Neural-network predictions for known or invented materials

Compound  Space group  System  Functional  Remark  Result
AlSb/Zn0.0625Mg0.9375Se on AlSb(001)  -  -  ML-HSE06 + SOC  this method failed a lab check  valence band offset ΔE_v (positive if lower in the second layer) 1.92 eV
Ni2HfO4  Fd-3m  Hf_Ni + Ni_Hf antisite pair, charge: 0  ML-r2SCAN+U  -  formation energy of a pair of neighbouring anti-site defects 1.51 eV
CuS on a GaAs(001) substrate  -  -  ML-r2SCAN with HSE06 band edges  this method failed a lab check  electron Schottky barrier 0.79 eV
Ti5MoCo4  P4/mmm  (001) surface  ML-PBEsol  -  E_vac − E_F 4.02 eV
LaSc4S6  Cmcm  La_i diffusion, path: the easiest  ML-r2SCAN on a learned potential's paths  -  migration energy barrier 1.81 eV
Ca8PrAl2Ga12  R-3m  -  ML-r²SCAN  -  formation energy -0.51 eV atom⁻¹
Cs2NbCl4F2  I4/mmm  -  ML-r2SCAN+rVV10  -  effective mass of a hole (m*_h) 31.6 m_0
CsHfO2F  P4/mmm  -  ML-r2SCAN+rVV10  -  average electron effective mass 0.57 m_0
Hf4In2Si3Ni39Pd6  P4/mmm  -  ML-PBEsol  -  shear elastic modulus 89 GPa
Mg(0001) on N-ended Ta2N(−12−11) (ε-Fe2N structure)  -  -  ML-r2SCAN+rVV10  this method failed a lab check  ideal work of separation (W_sep) 2.16 J/m²
Na3C6O2N8H  C2/c  -  ML-r²SCAN  -  predicted band gap E_g 3.36 eV
AlN/Cd0.125Zn0.875O on GaN(0001)  -  -  ML-HSE06 + SOC  this method failed a lab check  conduction band offset ΔE_c (positive if lower in the first layer) -1.58 eV
NiAl(110)–B-terminated HfB2(0001) interface  -  -  ML-r2SCAN+rVV10  this method failed a lab check  ideal work of separation (W_sep) 4.06 J/m²
CoAl(110)–Nb2O5(111) interface  -  -  ML-r2SCAN+rVV10 with HSE06 band edges  -  electron Schottky barrier 0.44 eV
Ni13Al2  P-1  -  ML-r²SCAN  -  formation energy -0.17 eV atom⁻¹
non-crystalline La2O3-Ta2O5-SiO2 (molar ratio 70.8:17.9:11.3)  -  -  ML-r²SCAN  a learned potential made the glass  E_form -3.41 eV atom⁻¹
GaHgGe2SbTeS3  P2_1/c  -  ML-GW (G0W0 from HSE06)  -  predicted band gap E_g 1.37 eV
Na2Mo4Ra4SiO16F6  C2/m  -  ML-r2SCANh  -  static relative permittivity 9.9
Cu2InAlS4  I-42m  substitutional Sn impurity at the In site  ML-DD-RSH-CAM  further charges may be stable  transition level ε(-1/0) measured from the VBM 1.94 eV
Sr2CaSO6  P21/c  (010) surface, from the bulk band edges  ML-r²SCAN  -  IP 6.17 eV
Er2SiBrCl  P-3m1  -  ML-r2SCAN+U+rVV10  -  shear elastic modulus 18.8 GPa
monolayer ZrSe2 contacted by TiTe2  -  -  ML-r2SCAN+rVV10  -  ideal work of separation (unrelaxed) 0.27 J/m²
CoPt5  Amm2  -  ML-r²SCAN  -  electron-phonon resistivity at 300 K 12.8 μΩ cm
CuGaTe4Cl4  P2_1/c  -  ML-r2SCAN+rVV10  -  predicted band gap E_g 1.05 eV